These calculated values have been blurred a little, so none is exact.

For the (-3/-4) thermodynamic transition level below the conduction band edge for Zn on Al's site next to a vacancy of Al in wurtzite AlN (P63mc) (remark: Zn_Al–v_Al(-4) may not be converged; Zn_Al–v_Al can rearrange into a lower defect), the approximate hybrid DFT (HSE06) value is about 2.14 eV.
System: Ge on La's site in hexagonal La2O3 (P-3m1); functional: approximate hybrid DFT (HSE06); (+1/-1) thermodynamic transition level below the conduction band edge: about 1.7 eV.
With the approximate hybrid DFT (HSE06) functional, the (-1/-2) thermodynamic transition level below the conduction band edge for a lithium–boron defect pair (Li_{Mg}–B_{Mg}) in MgO (magnesium oxide) (remark: at or just beyond a band edge in HSE06) works out to about -0.92 eV.
As for a hafnium–beryllium defect pair (Hf_{Al}–Be_{Al}) in AlN (aluminum nitride), the (+1/0) thermodynamic transition level below the conduction band edge with approximate hybrid DFT (HSE06) comes out at about 5.00 eV.
In approximate hybrid DFT (HSE06), the (-2/-4) thermodynamic transition level below the conduction band edge associated with a vacancy–zirconium defect pair (V_{Sc}–Zr_{Sc}) in C-type scandium oxide (remark: at or just beyond a band edge in HSE06) is about -0.2 eV.
Applied to a vacancy–carbon defect pair (V_{N}–C_{N}) in sinoite (disilicon dinitride oxide) (remark: C_N–v_N(+1) can rearrange into a lower defect; C_N–v_N can rearrange into a lower defect), approximate hybrid DFT (HSE06) gives the (+2/+1) thermodynamic transition level below the conduction band edge as 6.07 eV.
For the (+4/+2) thermodynamic transition level below the conduction band edge for a nitrogen–germanium defect pair (N_{O}–Ge_{Al}) in sapphire (alumina) (remark: Ge_Al–N_O(+4) may not be converged), the approximate hybrid DFT (HSE06) value is about 7.81 eV.
Method: approximate hybrid DFT (HSE06); property: (-1/-2) thermodynamic transition level below the conduction band edge; structure: a gallium–aluminum defect pair (Ga_{Sn}–Al_{Sn}) in cassiterite (tin dioxide); value: about 0.8 eV.
[approximate hybrid DFT (HSE06)] The (0/-1) thermodynamic transition level below the conduction band edge for a vacancy–fluorine defect pair (V_{O}–F_{O}) in monoclinic zirconia is about 0.22 eV.
Using approximate hybrid DFT (HSE06), we find that the (+1/0) thermodynamic transition level below the conduction band edge for a zinc–arsenic defect pair (Zn_{Ga}–As_{Ga}) in GaAs (gallium arsenide) is about -0.16 eV.
Within approximate hybrid DFT (HSE06), the (-6/-8) thermodynamic transition level below the conduction band edge for N on O's site next to Ta on Hf's site in HfO2 (Pca21) (remark: some electrons of N_O–Ta_Hf(-6) may be the host's own; N_O–Ta_Hf(-6) may not be converged; some electrons of N_O–Ta_Hf(-8) may be the host's own; N_O–Ta_Hf(-8) may not be converged) comes to about 0.17 eV.
Approximate hybrid DFT (HSE06) puts the (+1/0) thermodynamic transition level below the conduction band edge for a tellurium–germanium defect pair (Te_{Si}–Ge_{Si}) in Si (silicon) at about -0.4 eV.
Based on approximate hybrid DFT (HSE06), the (+1/0) thermodynamic transition level below the conduction band edge for a carbon vacancy in 4H-silicon carbide is estimated at about 1.59 eV.
The (+4/+3) thermodynamic transition level below the conduction band edge that approximate hybrid DFT (HSE06) assigns to a nitrogen–indium defect pair (N_{O}–In_{Sn}) in tetragonal rutile tin dioxide (remark: In_Sn–N_O(+4) may not be converged) is 1.68 eV.
